Calculated results with some random noise added

When the Va$_{\mathrm{O}}$–S$_{\mathrm{O}}$ complex in monoclinic HfO$_{2}$ is calculated with approximate hybrid DFT (HSE06) (remark: a level of S_O–v_O may be missing), the E(0/+) - E$_{VBM}$ is 4.47 eV.